Approximate values from a learned model for known or invented materials.

Crystal & Symmetry & Functional & Cohesive energy E$_{c}$ [eV per atom] \\
\hline
CaPoO$_{3}$ & No. 62 & ML-r²SCAN & 4.48 \\